{"compound": "ScSb(100) on top of CsBr(110)", "method": "ML-r2SCAN+rVV10 with HSE06 band edges", "remark": "this method failed a lab check", "Schottky barrier height for electrons [eV]": 2.25}